compound & theory & remark & predicted Tauc bandgap E_g [eV] \\
\hline
non-crystalline Te68Se17Sn15 & ML-r2SCAN with HSE06's shift & a learned potential made the glass; this method failed a lab check & 0.41 \\